{"formula": "hexagonal Zr5SiAl3", "sg": "#193", "xc": "ML-r2SCAN", "estimated VBM–CBM gap [eV]": 0.00}
{"formula": "O-terminated diamond(110) covered by Zr2Pd", "xc": "ML-r2SCAN", "γ_int [J m⁻²]": -4.29}